Machine-learning estimates, not calculations

Compound, Symmetry, System, Method, Remark, Result
sapphire (aluminium oxide), -, (V_O–B_Al) defect complex, estimated HSE06 hybrid DFT, shallow levels aren't counted, transition level above valence band (-2/-4) 7.98 eV
GaN, P63mc, "Mo migration by the interstitial mechanism, wurtzite, charge +4", ML-estimated r2SCAN meta-GGA, -, migration barrier 1.72 eV
monoclinic zirconium oxide, -, (V_O–Li_Zr) defect complex, ML-estimated HSE06 hybrid DFT, -, binding energy (positive if they attract) (Li_Zr(-1) + v_O(+2) → Li_Zr–v_O(+1)) 1.56 eV
2H-aluminium nitride, -, (Oᵢ–O_N) defect complex, estimated HSE06 hybrid DFT, shallow levels aren't counted, transition level above valence band (+1/-1) 2.04 eV
wurtzite zinc(II) oxide, #186, (Naᵢ–As_O) defect complex, estimated HSE06 hybrid DFT, shallow levels aren't counted, transition level above valence band (+2/+1) 0.54 eV
anatase titania, -, "migration of the Y_Ti–V_Ti pair, q = -5", surrogate r2SCAN meta-GGA, -, migration barrier 2.41 eV
4H-carborundum, #186, (V_C–Fe_Si) defect complex, ML-HSE06 hybrid DFT, -, binding energy (positive if they attract) (Fe_Si(-1) + v_C(-1) → Fe_Si–v_C(-2)) 2.5 eV
monoclinic ordered Hf₀.₅Zr₀.₅O₂, #7, "(Ti_Zr–C_O) defect complex, ordered alloy", estimated HSE06 hybrid DFT, shallow levels aren't counted, transition level above valence band (+4/+2) 2.71 eV
monoclinic HfO2, P21/c, B on Hf's site next to Ti on Hf's site, estimated HSE06 hybrid DFT, -, binding energy (positive if they attract) (B_Hf(+2) + Ti_Hf(0) → B_Hf–Ti_Hf(+2)) 0.44 eV
diamond-cubic elemental silicon, -, "migration of the N_Si–V_Si pair, q = +1", ML-predicted r2SCAN meta-GGA, -, migration barrier 2.81 eV
tetragonal stannous oxide, -, "Ta hopping between interstitial positions, q = 0", ML-estimated HSE06 hybrid DFT, -, migration barrier 1.05 eV
InGaZnO4, P2/m, "B on Ga's site next to Na on Zn's site, an ordered alloy", estimated HSE06 hybrid DFT, -, binding energy (positive if they attract) (B_Ga(+1) + Na_Zn(0) → B_Ga–Na_Zn(+1)) 0.8 eV